ML estimates for known or invented materials (not first-principles results).

## melt-quenched amorphous AlYOxNy (Al:Y = 63:37, O:N = 76:24)
an ML model of a learned potential results
density: 3.9 g/cm³

## LuAlO3 (Pnma), (011) surface
an ML model of the study of adsorption in HSE06+D4 (starting from r²SCAN's structures) results
HSE06-D4 E_ad of H: 0.8 eV